| crystal | space group | case | functional | remark | result |
|---|---|---|---|---|---|
| Sr5Hf2N6 | P-1 | - | ML-HSE | - | high-frequency dielectric constant ε∞ 5.08 |
| NaCuZrSe3 | P-1 | - | ML-r²SCAN | - | predicted VBM–CBM gap 0.59 eV |
| amorphous Hf0.54Y0.31La0.11Al0.04O1.77 | - | - | ML-r²SCAN+rVV10 | a learned potential made the glass | modulus of elasticity in tension 126 GPa |
| monolayer MoSi2N4 on TaC(100) | - | - | ML-r²SCAN+rVV10 | - | work of adhesion W_adh for rigid separation 0.48 J m-2 |
| amorphous Ag13Se74Te13 | - | - | ML-r²SCAN+rVV10 | a learned potential made the glass | mass density 5.26 g/cm³ |
| YRh12B6(10-17) surface | R-3m | - | ML-RPBE | - | RPBE adsorption energy of OH -0.73 eV |
| GeOH2 | Pca21 | (010) surface, from the bulk band edges | ML-r²SCAN+rVV10 | - | IP 6.41 eV |
| face-centered cubic Pt (100)/orthorhombic Si2CN4 (100) stack | - | - | ML-r²SCAN+rVV10 with HSE06 band edges | this method failed a lab check | n-type Schottky barrier 3.73 eV |